# Neural-network predictions for known or invented materials

ML-r2SCAN with hybrid band edges run on interface between a-Ge₀.₇Zr₀.₃O₂ and Ge (remark: a learned potential made the glass; this method failed a lab check) finished: conduction band offset (Ge₀.₇Zr₀.₃O₂ minus Ge) = 1.8 eV